ML-RPBE predicts that a (01-1) slab of W3S4 (P-1, no. 2) has an E_ads(O) from RPBE of 0.34 eV. an ML model of the study of adsorption in HSE06+D4 (starting from r2SCAN's structures) predicts that the (10-1) surface of KYSiSe4 (P21) has an energy of adsorption of CO from the D4-corrected HSE06 hybrid functional of -0.49 eV.